Learned estimates of DFT results for real and hypothetical materials (not simulated directly).

Ag21Nb7S17Sc2Se14 (Cmm2, no. 35), at 300 K by ML-r2SCAN+rVV10 → lattice thermal conductivity κ_pure of isotopically pure material 0.77 W/mK
CsPbSb (P63mc), (11-20) surface by ML-r2SCAN+rVV10 → surface energy per unit area 0.37 J/m2
SrxPb1−xTiO3 (x = 0.5)/BaZrxSn1−xO3 (x = 0.25) heterostructure, strained to PrScO3 (001) by an ML model of a dielectric-dependent hybrid+SOC (remark: this method failed a lab check) → conduction band offset Ec(BaZr0.25Sn0.75O3) − Ec(Sr0.5Pb0.5TiO3) 0.93 eV
Ni(111) on Mo2C(110) (ζ-Fe2N structure) by ML-r2SCAN+rVV10 (remark: this method failed a lab check) → ideal work of separation 4.20 J/m2
Bi2CaPa (R-3m, no. 166), Bi-site vacancy (V_Bi) by ML-DD-RSH-CAM (remark: further charges may be stable) → (+1/0) CTL above the VBM 0.60 eV
monolayer PdSe2 on Cu(111) by ML-r2SCAN+rVV10 → energy per unit area to separate the interface into unrelaxed slabs 1.87 J/m2
Ir2KO5 (Pmmn, no. 59) by ML-DFT (PBEsol) → K0 80 GPa
AlBe3Ni4(0 0 1) surface (P4/mmm, no. 123) by an ML model of the study of adsorption in HSE06+D4 (starting from r2SCAN+rVV10's structures) → H adsorption energy (HSE06+D4) -0.72 eV
AlGeSe (R-3m), Al on Se's site by ML-HSE06 hybrid DFT (remark: further charges may be stable) → (+1/0) CTL above the VBM 0.19 eV
AlLa2Sb4(1 0 4) surface (P-4m2, no. 115) by ML-RPBE → RPBE adsorption energy of C 3.55 eV
Ac2MoO6Sc (P21/c, no. 14) by ML-r2SCAN+U → effective mass (holes) 3.8 m_0
GeNa3Te3 (P21/c, no. 14) by ML-r2SCAN+rVV10 → electron band mass 0.73 m_0
Bi6Ca2SrTe12 (R-3m, no. 166), Fe on the Bi site (Fe_Bi) by ML-HSE06 hybrid DFT (remark: further charges may be stable) → (0/-1) CTL above the VBM 0.22 eV
Ir(111)/SnF4(001) junction by ML-r2SCAN+rVV10 (remark: this method failed a lab check) → ideal work of separation 0.35 J/m2
Ca2CoCuF16Mn3 (C2/c, no. 15) by ML-r2SCAN+U → E_f -3.03 eV/atom
H7O9P3Rb2 (P-1, no. 2), N on the O site (N_O) by ML-DD-RSH-CAM (remark: further charges may be stable) → (0/-1) CTL above the VBM 5.50 eV